| Compound | Symmetry | Case | Theory | Remark | Result |
|---|---|---|---|---|---|
| PrMg$_{2}$(100) (Fd$\bar{3}$m)/BaMg$_{2}$Bi$_{2}$(0001) (P$\bar{3}$m1) interface | - | - | ML-r2SCAN+rVV10 with HSE06 band edges | this method failed a lab check; 4f levels left out | Schottky barrier Φ$_{n}$ 0.25 eV |
| NaBa$_{3}$CaSiS$_{4}$ | I$\bar{4}$ | Na and Ba on each other's sites, charge: 0 | ML-DFT-r2SCAN | - | ΔE for site exchange of a nearby atom pair 0.62 eV |
| Pt6Sc8N2O2 | P-1 | - | ML-r2SCAN+rVV10 | - | estimated VBM–CBM gap 0.00 eV |
| Rb$_{2}$AgNbS$_{4}$ | Fddd | strontium replacing silver | ML-r2SCAN+rVV10 with HSE06 band edges | further charges may be stable | (+/0) thermodynamic transition level above the valence band edge 2.31 eV |
| interface between Pt(001) and WO$_{3}$($\bar{1}$01) | - | - | ML-r2SCAN+rVV10 with HSE06 band edges | - | Schottky barrier Φ$_{n}$ 0.11 eV |
| NiRu$_{3}$Po$_{8}$ | P2/m | - | ML-DFT-r2SCAN | - | intrinsic resistivity at 300 K 58 micro-ohm cm |
| Al0.9375Ga0.0625P/Al0.1875Ga0.8125As0.875P0.125 on GaP(001) | - | - | ML-HSE06+SOC | this method failed a lab check | valence band discontinuity ΔE$_{v}$ (positive if higher in Al$_{0.9375}$Ga$_{0.0625}$P) -1.10 eV |
| TiMn12 | P-4m2 | (201) surface | ML-DFT (LDA) | - | E$_{surf}$ 3.21 J/m^2 |
| Ag$_{2}$VS$_{2}$(AsS$_{4}$) | C2/m | (20$\bar{1}$) surface plane, from the bulk band edges | ML-DFT-r2SCAN | - | ionization potential 5.79 eV |
| Pr$_{0.7}$Ga$_{0.3}$O$_{1.5}$–4H-SiC interface | - | - | ML-r2SCAN with hybrid band edges | a learned potential made the glass; this method failed a lab check; 4f levels left out | electron tunneling barrier -0.02 eV |
| RbCl(110) (Fm$\bar{3}$m)/Au(111) (Fm$\bar{3}$m) interface | - | - | ML-r2SCAN+rVV10 | this method failed a lab check | work of separation 0.49 J/m^2 |
| ZnInSbSe | Pca2$_{1}$ | temperature: 300 | ML-DFT-r2SCAN | - | mean κ$_{lat}$ at room temperature with no phonon–isotope scattering (r2SCAN phonon BTE) 6.1 W/m-K |
| ordered CaTe$_{0.25}$S$_{0.75}$ | R$\bar{3}$m | (0001) surface plane | ML-RPBE | - | ΔE$_{ads}$(CO) at the RPBE level -0.40 eV |
| KNdS$_{2}$(0001) (R$\bar{3}$m)/LaMg(100) (Pm$\bar{3}$m) interface | - | - | ML-r2SCAN+rVV10 | this method failed a lab check | work of separation 0.60 J/m^2 |
| amorphous Se-In-Sn (16 at.% In and 5 at.% Sn, balance Se) | - | - | ML-r2SCAN with HSE06's shift | a learned potential made the glass; this method failed a lab check | estimated Tauc gap energy E$_{T}$ 1.19 eV |
| amorphous SiYAlON (26.5 at.% Si, 7 at.% Y, 5.5 at.% Al, 39.7 at.% O and 21.4 at.% N) | - | - | ML-r2SCAN+rVV10 | a learned potential made the glass | density 3.27 g/cc |
| GaCrSb$_{2}$O$_{8}$ | Imm2 | - | ML-DFT-HSE06 | - | estimated VBM–CBM gap 2.85 eV |
| Rb4AtBr3 | Cmmm | - | ML-r2SCAN+rVV10 | - | hole eff. mass 2.67 m₀ |
| PtTe/GaN(0001) stack | - | - | ML-DFT-r2SCAN | - | interfacial energy σ 1.25 J/m^2 |
| Al(111) on ZnGa2O4(001) (spinel structure) | - | - | ML-r2SCAN+rVV10 with HSE06 band edges | - | Schottky barrier Φ$_{n}$ 0.22 eV |
| InAlP (In content 37.5%)/Zn$_{0.3125}$Cd$_{0.25}$Mg$_{0.4375}$Se, (110) orientation, at the in-plane lattice constant of GaAs | - | - | ML-HSE06+SOC | this method failed a lab check | valence band discontinuity ΔE$_{v}$ (positive if higher in In$_{0.375}$Al$_{0.625}$P) 0.41 eV |
| interface between W(110) and YAlO$_{3}$(001) | - | - | ML-r2SCAN+rVV10 with HSE06 band edges | - | Schottky barrier Φ$_{n}$ 3.13 eV |
| stack with a mixed oxide of lutetium (75%) and calcium (25%) between amorphous SiO$_{2}$ and amorphous HfO$_{2}$ | - | - | ML-DFT-r2SCAN | a learned potential made the glass; this method failed a lab check; the HfO2 is largely crystalline | change in threshold voltage -0.420 V |
| glassy Al-Ti-O (cation ratio Al:Ti = 66:34) | - | - | ML-r2SCAN+rVV10 | a learned potential made the glass | density 3.48 g/cc |